Estimates, from a fitted model

ML-estimated band gap [electron-volts]:
S₁₃SiSn₃Tb₄ | 1.9
Eu0.85Zn0.15PrCuS3 (Pnma) | 1.8
IrSbYO4Cl0.7I0.3 | 1.9
Tl₁.₈₅Rb₀.₁₅Mn₂O₇ | 1.6
GaSSb | 1.5
Br₅GeLa₃ | 1.0
Rb₂Mo₁.₉Ti₀.₁Se₂O₁₁ | 3.1
Li₁.₁₅Cu₀.₈₅ZnSnS₄ | 2.0